Estimates, from a fitted model

# ML-estimated formation enthalpy [eV/atom]; ML-estimated Debye temperature [K]; ML-estimated total thermal conductivity [W/(m K)]; ML-estimated volume per atom [Å³]; ML-estimated melting point T_m [kelvin]
Pt2Tm2O7 is -2.3 390 5.6 11.67 2018
Gd2S3O12 is -2.4 364 2.8 13.70 1110
AsPt2 is -0.27 198 14 15.91 1301
PTe3 is 0.07 135 1.7 32.6 561
Ba4Te3O9Cl2 is -2.3 223 1.4 20.4 1398
AgAlF6 is -2.4 346 3.5 12.06 751
Ag2P is 0.02 226 13 17.60 1054
CoGdO3 [Pnma, no. 62] is -2.6 465 5.5 10.53 2051